Estimates from a network trained on simulations for materials that may not exist (not simulated directly).

crystal; space group; system; functional; remark; result
ThGe; Fm-3m; (110) surface; ML-r2SCAN+rVV10; -; E_surf 1.5 J m-2
Nb3Ta/a-ZrO2; -; -; ML-r²SCAN; "a learned potential made the glass; this method failed a lab check"; eWF 3.9 eV
amorphous Si57Sr35Ta8 oxynitride with 29% N; -; -; ML-r²SCAN; a learned potential made the glass; predicted Eg including tail states 3.1 eV
rhodium ditelluride contact to 1L zirconium disulfide; -; -; ML-r2SCAN+rVV10 with HSE06 band edges; this method failed a lab check; n-type Schottky barrier height 0.3 eV
indium arsenide (001) covered by TaPt2; -; -; ML-r²SCAN; -; γ_int 1.1 J m-2
NaPO3NH3; #173; missing sodium atom; ML-r2SCAN with HSE06 band edges; further charges may be stable; trap level Et − Ev (0/−) 1.8 eV
CeBiTeSN; P21/c; -; ML-r2SCAN+rVV10; -; electron band mass 12 m_0
glassy Se64S13Ge12Ga11; -; -; ML-r2SCAN+D3; a learned potential made the glass; energy of formation -0.2 eV per atom
vanadium pentoxide (001) (shcherbinaite structure) with an iridium(111) overlayer; -; -; ML-r2SCAN+rVV10 with HSE06 band edges; -; n-type Schottky barrier height 0.5 eV
Sr9Zr3N10; #9; sulfur at the nitrogen position; ML-DD-RSH-CAM; further charges may be stable; trap level Et − Ev (0/−) 2.7 eV
glassy Te31Sb30As28Se11; -; -; ML-HSE; a learned potential made the glass; predicted bandgap energy with band tails omitted 1.3 eV
cubic copper niobium sulfide (110)/trigonal barium magnesium niobate (01-11) heterostructure, coincidence cell 3; -; -; ML-r2SCAN+rVV10 with HSE06 band edges; -; valence-band offset (Cu3NbS4 minus Ba3MgNb2O9) 1.9 eV
(111) ordered Mg2.5Zn0.5In surface; #140; -; ML-r²SCAN; -; vacuum work function 3.8 eV
LuBi3O6; P1; -; ML-HSE; -; high-frequency dielectric constant ε∞ 5.0
(11-3) LiSrPrTeO6 surface; #8; -; ML-r²SCAN; 4f levels left out; valence band maximum below the vacuum level 6.2 eV
germanium dioxide (101) (rutile structure) with a CuPd(110) overlayer; -; -; ML-r2SCAN+rVV10 with HSE06 band edges; -; n-type Schottky barrier height 0.8 eV